{"formula": "trigonal silica(101̄0)/cubic rubidium manganese fluoride (100) interface", "xc": "ML-r2SCAN+rVV10 with HSE06 band edges", "conduction offset (film less substrate) [eV]": 0.27}
{"formula": "cubic aluminum arsenide (110)/cubic indium phosphide (111)B interface", "xc": "ML-r2SCAN+rVV10 with HSE06 band edges", "conduction offset (film less substrate) [eV]": 0.46}
{"formula": "cubic germanium telluride (100)/cubic barium stannate (100) interface, coincidence cell 2", "xc": "ML-r2SCAN+rVV10 with HSE06 band edges", "conduction offset (film less substrate) [eV]": 0.76}
{"formula": "monoclinic yttrium oxyorthogermanate (201̄)/tetragonal silver pertechnetate (001) interface", "xc": "ML-r2SCAN+rVV10 with HSE06 band edges", "conduction offset (film less substrate) [eV]": 3.36}
{"formula": "cubic silver iodide (111)B/orthorhombic indium monosulfide (100) interface", "xc": "ML-r2SCAN+rVV10 with HSE06 band edges", "conduction offset (film less substrate) [eV]": 1.51}
{"formula": "cubic zinc selenide (100)/cubic rubidium hydride (100) interface", "xc": "ML-r2SCAN+rVV10 with HSE06 band edges", "conduction offset (film less substrate) [eV]": -0.52}
{"formula": "titanium dioxide (101) [I4₁/amd]/orthorhombic neodymium orthoborate (101) interface", "xc": "ML-r2SCAN+rVV10 with HSE06 band edges", "remark": "4f levels left out", "conduction offset (film less substrate) [eV]": -3.42}
{"formula": "cubic germanium telluride (110)/monoclinic dicopper tin trisulfide (010) interface", "xc": "ML-r2SCAN+rVV10 with HSE06 band edges", "conduction offset (film less substrate) [eV]": 0.28}